Estimates, from a fitted model

We take the ML-estimated a-axis length of Al15P4 (I-43d) to be 9.08 ångströms.